Within ML-r2SCAN, Ba3RuIn in C2/m, #12 is found to have a shear modulus of 7.8 GPa. Sr4PbSe5 in I4/m, #87 was studied in ML-r2SCAN+rVV10, where its shear modulus equals 29.7 GPa.